Machine-learning estimates, not calculations

estimated r²SCAN+rVV10 run on Ni(100) [Fm3̄m] on TaSb₂(201̄) [C2/m] finished: work of interfacial separation = 2.9 J/m2
estimated r²SCAN+rVV10 run on Im-3m Fe(100) on R-3 CaSnO3(10-14) (remark: this method failed a lab check: work of separation) finished: work of interfacial separation = 1.8 J/m2
estimated r²SCAN+rVV10 run on Cu(100) [Fm3̄m] on Os(101̄1) [P6₃/mmc] finished: work of interfacial separation = 4.4 J/m2
estimated r²SCAN+rVV10 run on Cmc21 Si2N2O(110) on Fdd2 PtF4(010) finished: work of interfacial separation = 2.7 J/m2
estimated r²SCAN+rVV10 run on InSe(0001) [R3m] on Si(110) [Fd3̄m] finished: work of interfacial separation = 0.6 J/m2
estimated r²SCAN+rVV10 run on CuAl₂(211) [I4/mcm] on C(0001) [P6₃/mmc] finished: work of interfacial separation = 0.3 J/m2
estimated r²SCAN+rVV10 run on BaNiO₃(101̄0) [P6₃/mmc] on Cr₂O₃(011̄2) [R3̄c] finished: work of interfacial separation = 1 J/m2
estimated r²SCAN+rVV10 run on Ti₃InN(100) [Pm3̄m] on HfRu(100) [Pm3̄m] finished: work of interfacial separation = 4.4 J/m2
estimated r²SCAN+rVV10 run on P6/mmm CoSn(20-21) on Fm-3m CoSi2(110) finished: work of interfacial separation = 2.8 J/m2
estimated r²SCAN+rVV10 run on Cr₃C₂(001) [Pnma] on BaSiO₃(001) [P2₁2₁2₁] (remark: this method failed a lab check: work of separation) finished: work of interfacial separation = 1.1 J/m2
estimated r²SCAN+rVV10 run on Pm-3m Ca3SnO(110) on P2/c ZnWO4(010) finished: work of interfacial separation = 1 J/m2
estimated r²SCAN+rVV10 run on Pt(111) [Fm3̄m] on NbB₂(101̄1) [P6/mmm] finished: work of interfacial separation = 4 J/m2